ML estimates for known or invented materials:

La6Al2Si3As4Rh5 in Pm, no. 6
functional: ML-r2SCAN
resistivity times mean free path along best axis: 22.2 ×10⁻¹⁶ Ω m²

Ta8Zn in I4/mmm
functional: ML-r2SCAN
resistivity times mean free path along best axis: 6.9 ×10⁻¹⁶ Ω m²

Pd6InSb in P4/mmm, no. 123
functional: ML-r2SCAN
resistivity times mean free path along best axis: 35.7 ×10⁻¹⁶ Ω m²

Y2RuSn2 in C2/m, no. 12
functional: ML-r2SCAN
resistivity times mean free path along best axis: 23.5 ×10⁻¹⁶ Ω m²

AlMg2Cu3 in P4/mmm, no. 123
functional: ML-r2SCAN
resistivity times mean free path along best axis: 9.6 ×10⁻¹⁶ Ω m²

ScVRh2 in P4/mmm, no. 123
functional: ML-r2SCAN
resistivity times mean free path along best axis: 11.1 ×10⁻¹⁶ Ω m²

Ge7Pd in P-6m2, no. 187
functional: ML-r2SCAN
resistivity times mean free path along best axis: 26.7 ×10⁻¹⁶ Ω m²

ReSn3As4P in I4/mmm, no. 139
functional: ML-r2SCAN
resistivity times mean free path along best axis: 12.6 ×10⁻¹⁶ Ω m²

VTa in Pna21
functional: ML-r2SCAN
resistivity times mean free path along best axis: 14.6 ×10⁻¹⁶ Ω m²

La3Ir3Ge in Imm2, no. 44
functional: ML-r2SCAN
resistivity times mean free path along best axis: 21.3 ×10⁻¹⁶ Ω m²

La6Y8Si12Ir9Pd2Pt4 in Pm, no. 6
functional: ML-r2SCAN
resistivity times mean free path along best axis: 18.8 ×10⁻¹⁶ Ω m²

Sc2CuZn3 in Pmm2
functional: ML-r2SCAN
resistivity times mean free path along best axis: 7.8 ×10⁻¹⁶ Ω m²

UNi2 in P6/mmm, no. 191
functional: ML-r2SCAN
resistivity times mean free path along best axis: 13.1 ×10⁻¹⁶ Ω m²

Y2NiAs2 in P63/mmc, no. 194
functional: ML-r2SCAN
resistivity times mean free path along best axis: 38.5 ×10⁻¹⁶ Ω m²

Nb2Ga4FePt4W5 in R3m, no. 160
functional: ML-r2SCAN
resistivity times mean free path along best axis: 30.6 ×10⁻¹⁶ Ω m²

ScZrTa2N4 in R3m
functional: ML-r2SCAN
resistivity times mean free path along best axis: 8.6 ×10⁻¹⁶ Ω m²